Neural-network predictions for possibly hypothetical materials (not calculations)

ML-r2SCAN meta-GGA predicts that Ca₉YMgGa₃Ag₂ in Pm, #6 has a reflectance trough wavelength of 517 nm.

ML-r2SCAN meta-GGA predicts that Ca₃Ru₉In₂ in Immm, #71 has a reflectance trough wavelength of 543 nm.

ML-r2SCAN meta-GGA gives La2Fe5Si2Pd2 in C2/m a reflectance trough wavelength of 491 nm.

ML-r2SCAN meta-GGA predicts that Mn₂NbSi in Fm-3m, #225 has a reflectance trough wavelength of 549 nm.

ML-r2SCAN meta-GGA gives YNi2ZnAl2 in P-3m1 a reflectance trough wavelength of 446 nm.

ML-r2SCAN meta-GGA gives Ru₃Pd in Cmcm, #63 a reflectance trough wavelength of 494 nm.

ML-r2SCAN meta-GGA predicts that Ba₂MgGaO₆ in Fm-3m, #225 has a reflectance trough wavelength of 588 nm.

ML-r2SCAN meta-GGA predicts that Ti3CuPd2 in Cmmm has a reflectance trough wavelength of 444 nm.

ML-r2SCAN meta-GGA gives YLa₂Ge₆ in P6/mmm, #191 a reflectance trough wavelength of 437 nm.

ML-r2SCAN meta-GGA gives Hf₂CN in R-3m, #166 a reflectance trough wavelength of 491 nm.

ML-r2SCAN meta-GGA predicts that Cu₇Zn in Fm-3m, #225 has a reflectance trough wavelength of 460 nm.

ML-r2SCAN meta-GGA predicts that La3AlGe in Fmmm has a reflectance trough wavelength of 584 nm.

ML-r2SCAN meta-GGA predicts that ZnAl₂Ni₂ in I4/mmm, #139 has a reflectance trough wavelength of 566 nm.

ML-r2SCAN meta-GGA predicts that Sc8MgZr2 in C2/m has a reflectance trough wavelength of 482 nm.

ML-r2SCAN meta-GGA predicts that Nb₂WIr in P4/mmm, #123 has a reflectance trough wavelength of 482 nm.

ML-r2SCAN meta-GGA predicts that Pa₄NbRu₅ in P4/mmm, #123 has a reflectance trough wavelength of 595 nm.

ML-r2SCAN meta-GGA gives Ba₂Zn in C2/m, #12 a reflectance trough wavelength of 453 nm.

ML-r2SCAN meta-GGA predicts that Gd3Pd6Al2 in Im-3m has a reflectance trough wavelength of 436 nm.

ML-r2SCAN meta-GGA gives Zr₉Zn₂Cu in P6₃/mmc, #194 a reflectance trough wavelength of 542 nm.

ML-r2SCAN meta-GGA predicts that Ru₆TiGe in Cmmm, #65 has a reflectance trough wavelength of 542 nm.

ML-r2SCAN meta-GGA gives Nb7VFe7Cu2Ru7Pt7 in Pmmm a reflectance trough wavelength of 539 nm.

ML-r2SCAN+rVV10 gives YbZnBi2 in P4/nmm a reflectance trough wavelength of 658 nm.

ML-r2SCAN meta-GGA predicts that Nb₄AuGeC₂ in P-6m2, #187 has a reflectance trough wavelength of 487 nm.

ML-r2SCAN meta-GGA predicts that Ca2Ir2Cu in Immm has a reflectance trough wavelength of 500 nm.

ML-r2SCAN meta-GGA predicts that BaCu₂Ga₄ in Pnma, #62 has a reflectance trough wavelength of 523 nm.

ML-r2SCAN meta-GGA predicts that SrCu₃Pd₄O₁₂ in Im-3, #204 has a reflectance trough wavelength of 529 nm.

ML-r2SCAN meta-GGA gives Ti2NiPd2Ru2Rh in C2/m a reflectance trough wavelength of 520 nm.

ML-r2SCAN meta-GGA gives Ti₂GeTe in R-3m, #166 a reflectance trough wavelength of 512 nm.

ML-r2SCAN+rVV10 gives Ba₅Bi₃O₁₁ in Amm2, #38 a reflectance trough wavelength of 605 nm.

ML-r2SCAN meta-GGA gives Mg8Pt2Ge in Immm a reflectance trough wavelength of 605 nm.

ML-r2SCAN meta-GGA predicts that Hf4Al3Ga in P4/mmm has a reflectance trough wavelength of 517 nm.

ML-r2SCAN meta-GGA predicts that Ca₃V₄ZnFe₁₂ in P-42m, #111 has a reflectance trough wavelength of 480 nm.